Predictions of a model fitted to DFT for possibly hypothetical materials (not simulated directly).

Calculations on ZrTlAgSn₉Te₃Se₉ (space group P1̄) with ML-r2SCAN+rVV10 yield a m_h* of 0.49 m_0. With ML-DFT (r2SCAN), we obtain for a dilute Ir solute in W an enthalpy of solution from the pure element of 0.73 eV. With ML-DFT (r2SCAN), we obtain for a dilute Mn solute in Al (space group Im3̄m) an enthalpy of solution from the pure element of -0.65 eV. Calculations on erbium gallium garnet (Er₃Ga₅O₁₂) with ML-DFT (r2SCAN) yield a formation energy per atom of -2.84 eV per atom. Calculations on Zr6ScIn4Ni6Sn2 (space group P21/m) with ML-DFT (r2SCAN) yield a formation energy per atom of -0.55 eV per atom. Calculations on D03 Fe₃Si(110) on top of cubic SrO(100) with ML-r2SCAN+rVV10 with HSE06 band edges (remark: this method failed a lab check) yield an n-type Schottky barrier height of 1.93 eV. Calculations on LiMg2RhFeS5 (space group C2) with ML-DFT (r2SCAN) yield an estimated VBM–CBM gap of 0.52 eV. Calculations on BaI2 (space group Fm-3m) with ML-DFT (r2SCAN) yield a shear modulus of 7.9 GPa. Calculations on yttrium vacancy diffusion in Y₂S₃ (space group Fddd) (ion charge: 3, path: the easiest) with ML-r2SCAN on a learned potential's paths yield a migration barrier of 1.37 eV. With ML-r2SCAN, quasi-harmonic to first order, we obtain for ScAg (space group Pm3̄m) a r²SCAN orientation-averaged coefficient of linear thermal expansion at 300 K of 13.7 ppm/K. Calculations on the (010) surface of FeRh15O24 (space group P1) with ML-r2SCAN+U yield an IP of 5.39 eV. Calculations on a monoclinic Bi₂In₄S₉(001)/tetragonal Sr₄As₂O(001) junction with ML-r2SCAN+rVV10 with HSE06 band edges yield a valence band step from the substrate to the film of -1.33 eV. Calculations on BaSrGa₅Pt₃ (space group Cmcm) with ML-DFT (r2SCAN) yield a shear modulus of 32.0 GPa. With ML-r2SCAN+rVV10, we obtain for CdIn₂O₄ (space group Fd3̄m) a direction-averaged phonon thermal conductivity of the isotopically pure crystal at 300 K from the Boltzmann transport equation with r2SCAN of 17.6 W/m·K. With ML-DFT (r2SCAN), we obtain for MnNi₅Bi (space group P4/mmm) a shear modulus of 56 GPa. Calculations on the amorphous Y₀.₈Sr₀.₂O₁.₄/InGaSb₂ interface with ML-r2SCAN with hybrid band edges (remark: a learned potential made the glass; this method failed a lab check) yield a conduction-band offset ΔE_c (insulator minus the semiconductor) of 2.58 eV. With ML-DFT (r2SCAN), we obtain for ScMg₃Pd₃ (space group R3m) an estimated VBM–CBM gap of 0.00 eV. Calculations on amorphous Si70N30 at 2.607 g/cm³ with ML-r2SCAN+rVV10 (remark: a learned potential made the glass) yield a modulus of elasticity in tension of 160 GPa. With ML-r2SCAN+U, we obtain for Na₄Mn₂O₅ (space group Fddd) a shear modulus of 59 GPa. With ML-r2SCAN with hybrid band edges, we obtain for the amorphous Dy₀.₇Ta₀.₃O₁.₅₄N₀.₁₇/InSb interface (remark: a learned potential made the glass; this method failed a lab check; 4f levels left out) a conduction-band offset ΔE_c (insulator minus the semiconductor) of 2.89 eV. Calculations on Zr3Al2Sn4GePd2 (space group P4/mmm) with ML-DFT (r2SCAN) yield an estimated VBM–CBM gap of 0.00 eV. Calculations on Sc₂ZnN (space group P6₃/mmc) with ML-r2SCAN+rVV10 yield a bulk modulus B_0 of 103 GPa. With an ML model of a dielectric-dependent hybrid with spin–orbit coupling, we obtain for Ba0.5Sr0.5Sn0.25Ge0.75O3/PbTiO3 on SrTiO3(001) (remark: this method failed a lab check) a conduction band step from the first layer to the second layer of 1.47 eV. Calculations on a cubic PtP₂(110)/cubic AlAs(110) junction with ML-r2SCAN+rVV10 with HSE06 band edges yield a valence band step from the substrate to the film of 0.26 eV.